Estimates for ideal, clean interfaces

When orthorhombic ZrGe (010)/cubic RuAl (110) is calculated with estimated r²SCAN+rVV10, the work of interfacial separation is 3.72 J/m2.
When orthorhombic LaGaO3 (001)/orthorhombic Sc2Se3 (001) is calculated with estimated r²SCAN+rVV10, the work of interfacial separation is 1.36 J/m2.
When Pm-3m PdCu3(111) on Pm-3m NdZn(111) is calculated with estimated r²SCAN+rVV10, the work of interfacial separation is 2.86 J/m2.
We ran estimated r²SCAN+rVV10 on Ia-3 Lu2O3(100) on Pnma LaBO3(101) and found that its work of interfacial separation is 1.88 J/m2.
We ran estimated r²SCAN+rVV10 on cubic Mo3Al2C (100)/cubic ZrRh3 (111) and found that its work of interfacial separation is 4.56 J/m2.
We ran estimated r²SCAN+rVV10 on cubic ZrW2 (110)/cubic SiGe (110) (remark: this method failed a lab check: work of separation) and found that its work of interfacial separation is 4.39 J/m2.
We ran estimated r²SCAN+rVV10 on rhombohedral SrSn2As2 (0001)/trigonal SrZn2P2 (0001) (remark: this method failed a lab check: work of separation) and found that its work of interfacial separation is 0.79 J/m2.
When orthorhombic SrSnO3 (010)/cubic LiBr (100) is calculated with estimated r²SCAN+rVV10, the work of interfacial separation is 1.11 J/m2.
When cubic TiW (110) [bcc (110)]/cubic LaRu2 (110) is calculated with estimated r²SCAN+rVV10, the work of interfacial separation is 4.52 J/m2.
We ran estimated r²SCAN+rVV10 on orthorhombic RuP2 (101)/orthorhombic LaLuO3 (100) and found that its work of interfacial separation is 1.35 J/m2.
When Fm-3m TaC(100) on P6/mmm LaGa2(0001) is calculated with estimated r²SCAN+rVV10, the work of interfacial separation is 1.98 J/m2.
We ran estimated r²SCAN+rVV10 on tetragonal Co2B (101)/tetragonal Nb3B2 (100) and found that its work of interfacial separation is 4.79 J/m2.
When Cmcm ZrSi(010) on R-3m SrCN2(11-20) is calculated with estimated r²SCAN+rVV10 (remark: this method failed a lab check: work of separation), the work of interfacial separation is 0.67 J/m2.
When cubic Nb3Pt (110)/tetragonal Ta5Ge3 (110) is calculated with estimated r²SCAN+rVV10, the work of interfacial separation is 5.07 J/m2.
We ran estimated r²SCAN+rVV10 on Pm-3n V3Si(111) on P-3m1 MgBr2(0001) (remark: this method failed a lab check: work of separation) and found that its work of interfacial separation is 0.65 J/m2.
We ran estimated r²SCAN+rVV10 on cubic NdSb (100)/cubic TmAu (100) and found that its work of interfacial separation is 1.62 J/m2.
When cubic SrTl (110)/tetragonal V3S (110) is calculated with estimated r²SCAN+rVV10, the work of interfacial separation is 1.61 J/m2.
When rhombohedral KErS2 (0001)/cubic BAs (111)B is calculated with estimated r²SCAN+rVV10, the work of interfacial separation is 0.41 J/m2.
When cubic AlP (100)/tetragonal BaWO4 (001) is calculated with estimated r²SCAN+rVV10, the work of interfacial separation is 1.25 J/m2.
When SnSe (010) (Cmcm)/cubic CaS (100) is calculated with estimated r²SCAN+rVV10, the work of interfacial separation is 0.41 J/m2.
When R-3m PdCoO2(01-12) on R-3m BaNiF6(11-20) is calculated with estimated r²SCAN+rVV10 (remark: this method failed a lab check: work of separation), the work of interfacial separation is 1.36 J/m2.
When tetragonal SnO2 (100)/orthorhombic InI (001) is calculated with estimated r²SCAN+rVV10, the work of interfacial separation is 0.57 J/m2.
When Im-3m Nb(110) on I-42m Ag2ZnSnS4(001) is calculated with estimated r²SCAN+rVV10 (remark: this method failed a lab check: work of separation), the work of interfacial separation is 2.8 J/m2.
We ran estimated r²SCAN+rVV10 on tetragonal Ba2ZnN2 (110)/tetragonal AgInS2 (101) and found that its work of interfacial separation is 1.41 J/m2.
We ran estimated r²SCAN+rVV10 on orthorhombic LaOS (110)/orthorhombic K2PtS2 (011) and found that its work of interfacial separation is 0.89 J/m2.
We ran estimated r²SCAN+rVV10 on tetragonal PbTiO3 (100)/rhombohedral NaInS2 (10-14) and found that its work of interfacial separation is 1.18 J/m2.
We ran estimated r²SCAN+rVV10 on cubic ScAl3 (111)/rhombohedral GaF3 (0001) (remark: this method failed a lab check: work of separation) and found that its work of interfacial separation is 2.28 J/m2.
When hexagonal Cr2AlC (0001)/trigonal BaMg2Sb2 (0001) is calculated with estimated r²SCAN+rVV10 (remark: this method failed a lab check: work of separation), the work of interfacial separation is 2.22 J/m2.
We ran estimated r²SCAN+rVV10 on orthorhombic TaB (010)/tetragonal CuAlS2 (110) (remark: this method failed a lab check: work of separation) and found that its work of interfacial separation is 2.47 J/m2.
We ran estimated r²SCAN+rVV10 on cubic K2Se (110)/cubic FeSi (110) and found that its work of interfacial separation is 0.87 J/m2.
When hexagonal Pd2Ge (10-10)/tetragonal AgTaF6 (001) is calculated with estimated r²SCAN+rVV10 (remark: this method failed a lab check: work of separation), the work of interfacial separation is 0.95 J/m2.
When cubic Ni3Si (100)/orthorhombic Mg2SiO4 (010) is calculated with estimated r²SCAN+rVV10 (remark: this method failed a lab check: work of separation), the work of interfacial separation is 1.51 J/m2.